Properties predicted by machine learning (not simulated directly).

Compound, Symmetry, System, Theory, Remark, Result
Fm-3m YSe(100) on Fm-3m RbF(100), -, -, ML-r2SCAN+rVV10 with HSE06 band edges, this method failed a lab check, electron barrier 0.22 eV
RuSr electrode on amorphous ZrO2, -, -, ML-r²SCAN, a learned potential made the glass, unrelaxed work of separation 2.55 J/m²
orthorhombic Fe2TiTa2CaP(010), Cmc21, -, ML-r²SCAN, -, work function 2.34 eV
Ti5Co, C2/m, (001) surface, ML-RPBE, -, adsorption energy of NH2 by RPBE -1.51 eV
film of Mo2B(001) on BP(110), -, -, ML-r2SCAN+rVV10 with HSE06 band edges, this method failed a lab check, electron barrier 1.18 eV
rhombohedral Au3BiO6, R3m, -, ML-r²SCAN, -, static dielectric constant 14.3
tetragonal Pd3Li, I4/mmm, -, ML-r²SCAN, -, bulk modulus 133 GPa
largely disordered Zr3Cu electrode on amorphous Al2O3, -, -, ML-r²SCAN, a learned potential made the glass, unrelaxed work of separation 3.87 J/m²
"β-AlIn0.25Ga0.75O3/β-Ga2O3 heterostructure, strained to β-Al0.25Ga1.75O3 (010)", -, -, an ML model of a dielectric-dependent hybrid+SOC, this method failed a lab check, hole barrier from the first layer into the second -0.06 eV
monoclinic RuLaSi2, P21/m, -, ML-r²SCAN, -, bulk modulus 126 GPa
cubic MgEr2Te4, Fd-3m, -, ML-r2SCAN+rVV10, -, formation energy -1.46 eV per atom
cubic magnesium pyrosulfate(111), Pa-3, -, ML-r2SCAN+rVV10, -, ionization energy 8.72 eV